Surrogate-model predictions

## α-quartz GeO2 (P3121), C_Ge substitution paired with a Ni atom at an interstitial site
ML-HSE06 results
remark: shallow levels aren't counted
transition level below conduction band (+1/0): 2.45 eV

## bulk 2H-WSe2, nearest-neighbor pair of Nb in place of one W atom and Ga in place of one W atom
estimated HSE06 results
binding energy (positive if they attract) (Ga_W(0) + Nb_W(-1) → Ga_W–Nb_W(-1)): 0.05 eV

## monoclinic HfO2, S_O-K_i complex
ML-estimated HSE06 results
binding energy for E_F pinned at the conduction band's bottom: 0.39 eV

## β-Ga2O3, one Cd atom in place of a host Ga atom in the first coordination shell of a single S atom replacing O
ML-predicted HSE06 results
remark: shallow levels aren't counted
+1/-1 ionization level above the VBM: 2.01 eV